ML-DFT-r2SCAN gives the (211) facet of cubic Fe4Rh7As6 (Im-3m) a specific surface energy of 1.2 J m⁻².
ML-DFT-HSE06 gives an As_Co center in monoclinic CoAs2O4 (P2_1/c) (remark: further charges may be stable) a trap level Et − Ev (+1/0) of 2.2 eV.
ML-DFT-HSE06 gives orthorhombic Pb4Pt3O10 (Cmce) a conduction-band effective mass of 0.9 m₀.
ML-DFT-r2SCAN gives tetragonal Zr9Al2CoN12 (I4/mmm) a bulk elastic modulus of 253 GPa.
ML-DFT-r2SCAN gives amorphous Si19Y9.5Sr9.5O61.9 (remark: a learned potential made the glass) an estimated gap with tail states of 4.5 eV.
ML-DFT-r2SCAN predicts that monoclinic YSiBO5 (P2_1/c) has an estimated bandgap of 6.1 eV.
ML-HSE06 + spin-orbit coupling predicts that the CdSe0.1875Te0.8125/Cd0.6875Mg0.3125Te heterojunction, coherently strained to (001)-oriented CdTe (remark: this method failed a lab check) has a barrier height for holes going from CdSe0.1875Te0.8125 to Cd0.6875Mg0.3125Te of 0.1 eV.
ML-DFT-r2SCAN gives amorphous zirconium-niobium-tungsten (55 at.% Zr, 36 at.% Nb and 9 at.% W) (remark: a learned potential made the glass; the modulus is about 15% above a fully relaxed glass's) a Young's modulus of 74 GPa.